Learned estimates of DFT results for known or invented materials.

## RaCa₃Ti₄O₁₂ (space group P4/mmm)
ML-DFT (r2SCAN) results
static dielectric constant: 178

## Fe–B–C glass (76 at.% Fe, 14 at.% B and 10 at.% C)
ML-DFT (r2SCAN) results
remark: a learned potential made the glass
dens.: 7.29 g/cm³

## amorphous Al0.8Zr0.2O1.6 on Ga2AsP
ML-r2SCAN with hybrid band edges results
remark: a learned potential made the glass; this method failed a lab check
conduction-band offset (Al₀.₈Zr₀.₂O₁.₆ minus Ga₂AsP): 1.90 eV

## Sn₅CuPb₃(10-10) surface (space group P6₃/mcm)
ML-DFT (r2SCAN) results
workfunction: 3.99 eV